# ML estimates (not first-principles results)

Compound & Symmetry & Method & ε″(633 nm) \\
\hline
CaMoFeTi$_{2}$ & I$\bar{4}$m2, no. 119 & ML-r²SCAN & 22.0 \\
SrYMg$_{4}$ & F$\bar{4}$3m, no. 216 & ML-r²SCAN & 6.4 \\
La$_{2}$Y$_{7}$HoIn$_{7}$Ni$_{4}$S & Pma2, no. 28 & ML-r²SCAN & 19.2 \\
Ta2ZnSi & R3m & ML-r²SCAN & 22.3 \\